# Learned estimates of DFT results for materials that may not exist (not first-principles results)

ML-r2SCAN meta-GGA run on Hg dissolved in Cu at 400 K finished: free energy change per solute atom on segregation from the bulk to grain boundaries = -0.55 eV
ML-r²SCAN+rVV10 with HSE06 band edges run on BaO-terminated BaTiO3(001) (cubic perovskite type) covered by In(101) finished: Schottky barrier to the conduction band = 0.76 eV
ML-r2SCAN meta-GGA run on tetragonal CaSn3Y [I4mm, tetragonal] finished: intrinsic resistivity at 300 K = 41.1 uOhm cm
ML-r²SCAN with HSE06's shift run on amorphous Zr35As10Se55 (at.%) (remark: a learned potential made the glass; this method failed a lab check) finished: estimated Tauc bandgap Eg = 1.97 eV
ML-HSE06 + SOC run on junction between GaAsSb (Sb content 81.25%) and Cd0.875Mg0.125S0.3125Se0.6875, strained to GaSb (001) (remark: this method failed a lab check) finished: valence band offset ΔEv (positive if lower in Cd0.875Mg0.125S0.3125Se0.6875) = 1.57 eV
ML-r²SCAN+rVV10 run on rhombohedral Na2NiSb [R-3m, rhombohedral] finished: estimated Eg = 0.00 eV
ML-r2SCAN meta-GGA run on monoclinic K4O5Se2V2 [C2/m, monoclinic], neutral O vacancy (Vac_O), μ_O at the O-rich limit finished: defect formation energy = 4.97 eV
ML-r2SCAN meta-GGA run on hexagonal AuLa3S7Si (11-20) surface [P63, hexagonal] finished: ionisation energy = 4.47 eV
ML-r2SCAN meta-GGA run on rhombohedral AlO6TaYb2 [R3, rhombohedral] finished: r2SCAN electronic dielectric constant = 8.0
ML-r²SCAN with HSE06's shift run on amorphous Al43As41B16 oxynitride with 32% N (remark: a learned potential made the glass; this method failed a lab check) finished: estimated Tauc bandgap Eg = 4.08 eV
ML-r²SCAN+rVV10 run on monoclinic AuCuSe3Si [Cc, monoclinic], temperature: 300 finished: isotropic average of the lattice thermal conductivity tensor at room temperature without isotopic disorder (phonon Boltzmann equation, r2SCAN meta-GGA) = 0.92 W/mK
ML-r2SCAN meta-GGA run on tetragonal CoO3Sn (210) surface [P4mm, tetragonal] finished: surface formation energy = 1.08 J/m²
ML-r²SCAN+rVV10 run on TaC(001) (rock salt type) covered by Ni(111) (remark: this method failed a lab check) finished: ideal work of separation = 3.42 J/m²
ML-r2SCAN meta-GGA run on Ca6TiO8 [Fm-3m] finished: ε∞ = 3.54
ML-PBE0 run on Li2BaP4O12 [Pm] finished: static εr = 6.33
ML-r2SCAN meta-GGA run on monoclinic OS3Zr2 [C2/m, monoclinic] finished: effective mass of a hole (m*h) = 1.07 m_0